Surrogate-model predictions

## cubic RuAl (110)/SnSe (100) (Pnma) stack
surrogate r2SCAN+rVV10 results
remark: this method failed a lab check: work of separation
work of separation: 1.52 J m-2

## P63/mmc Os(10-10) on P41212 TeO2(101)
surrogate r2SCAN+rVV10 results
remark: this method failed a lab check: work of separation
work of separation: 1.51 J m-2

## hexagonal ZrB2 (10-11)/C15 YRh2 (111) stack
surrogate r2SCAN+rVV10 results
work of separation: 3.55 J m-2

## rock-salt InTe (111)/trigonal Co2AlSi2 (01-11) stack
surrogate r2SCAN+rVV10 results
work of separation: 1.29 J m-2

## cubic V3Ge (110)/cubic Mo3Ga (100) stack
surrogate r2SCAN+rVV10 results
work of separation: 5.4 J m-2

## hexagonal Nd (0001)/cubic ZnS (110) stack
surrogate r2SCAN+rVV10 results
remark: this method failed a lab check: work of separation
work of separation: 1.71 J m-2

## Ba(110) on Ca-ended CaSnO3(010) (orthorhombic perovskite structure)
surrogate r2SCAN+rVV10 results
remark: this method failed a lab check: a work of adhesion's change between two substrates
work of separation: 0.96 J m-2

## cubic HfN (100)/cubic Ag2O (110) stack
surrogate r2SCAN+rVV10 results
remark: this method failed a lab check: work of separation
work of separation: 3.87 J m-2